1. YPd5Sn (space group Pnma), (101) surface: ML-RPBE RPBE-calculated adsorption energy E<sub>ads</sub> for CO -1.4 eV
2. MnSiMo<sub>2</sub>O<sub>9</sub> (space group P1), (1-10)-oriented surface: ML-RPBE hydrogen adsorption energy calculated with the RPBE functional -0.3 eV
3. ZnV<sub>2</sub>O<sub>6</sub> (zinc metavanadate) (space group P-1), (001)-oriented surface: ML-r2SCAN ΔE<sub>ads</sub>(NH<sub>3</sub>) at the r²SCAN level -1.1 eV
4. Ba<sub>3</sub>SrSc<sub>8</sub>Sb<sub>4</sub>Mo<sub>8</sub> (space group P4/nmm), (103)-oriented surface: ML-r2SCAN r²SCAN adsorption energy of H -1.0 eV
5. LaYSn6 (space group P4/mmm), (001) surface: ML-r2SCAN r²SCAN adsorption energy of F -1.4 eV
6. Ta<sub>6</sub>O<sub>3</sub>N (space group R3), (01-12)-oriented surface: ML-RPBE RPBE-calculated adsorption energy E<sub>ads</sub> for OH -1.6 eV
7. CaBePF (space group P4/nmm), (102)-oriented surface: an ML model of the study of adsorption in HSE06 (starting from r²SCAN's structures) E<sub>ad</sub> of H using HSE06 1.1 eV
8. Nb<sub>5</sub>Se<sub>4</sub> (space group I4/m), (110)-oriented surface: ML-BEEF-vdW, on RPBE's structures BEEF-vdW-computed energy of adsorption for COOH -0.7 eV
9. PtBi (platinum monobismuthide) (space group R-3m), (0001)-oriented surface: an ML model of the study of adsorption in HSE06+D4 (starting from r²SCAN's structures) CO adsorption energy (HSE06+D4) -0.7 eV
10. HfPt<sub>5</sub>In (space group P4/mmm), (210)-oriented surface: ML-RPBE hydrogen adsorption energy calculated with the RPBE functional -0.5 eV
11. Sr3IrO5 (space group Immm), (001) surface: ML-r2SCAN r²SCAN adsorption energy of H -0.3 eV
12. K2SrPbO4 (space group P2/m), (14-1) surface: an ML model of the study of adsorption in HSE06+D4 (starting from r²SCAN's structures) OH adsorption energy (HSE06+D4) 1.2 eV
13. monoclinic CuNa₄TeO₆(010) slab (space group C2/c): an ML model of the study of adsorption in HSE06+D4 (starting from r²SCAN+rVV10's structures) CO adsorption energy (HSE06+D4) -0.9 eV
14. Mg<sub>3</sub>IrN<sub>3</sub> (space group P6<sub>3</sub>/m), (0001)-oriented surface: ML-r2SCAN ΔE<sub>ads</sub>(CO) at the r²SCAN level -1.5 eV
15. La2Ir2Si2C (space group C2/m), (001) surface: ML-RPBE RPBE-calculated adsorption energy E<sub>ads</sub> for CO -1.1 eV
16. Sc<sub>6</sub>Tl<sub>3</sub>Ga<sub>9</sub>CoNi<sub>2</sub> (space group Cm), (111)-oriented surface: ML-RPBE hydrogen adsorption energy calculated with the RPBE functional -0.4 eV